Estimates for ideal, clean interfaces

With surrogate r2SCAN+rVV10, we obtain for P63/mmc Zr(0001) on Cmce CoGe2(201) a work of separation of 4.12 J/m².
Calculations on Ir(001) on top of NiSi(011) with surrogate r2SCAN+rVV10 (remark: this method has passed no lab check, and failed one on pairs that react) yield a work of separation of 4.81 J/m².
Calculations on Fm-3m PtSn2(111) on P63/mmc PtSn(10-11) with surrogate r2SCAN+rVV10 yield a work of separation of 1.98 J/m².
Calculations on the cubic LaPd₃(100)/hexagonal Mn₅Ge₃(10-10) interface with surrogate r2SCAN+rVV10 yield a work of separation of 3.06 J/m².